Estimates for ideal, clean interfaces

P63/mmc Os(10-10) on I41/amd TaBO4(110) | surrogate r²SCAN+rVV10 (remark: this method failed a lab check: work of separation) | work of separation: 1.93 J/m²
R3m MoS2(0001) on Fd-3m Ge(100) | surrogate r²SCAN+rVV10 | work of separation: 0.44 J/m²
hexagonal ZrNi3(10-10)/tetragonal Sn(101) | surrogate r²SCAN+rVV10 | work of separation: 3.04 J/m²
Al(001) on YB6(111) (calcium hexaboride structure) | surrogate r²SCAN+rVV10 (remark: this method has passed no lab check, and failed one on pairs that react) | work of separation: 1.63 J/m²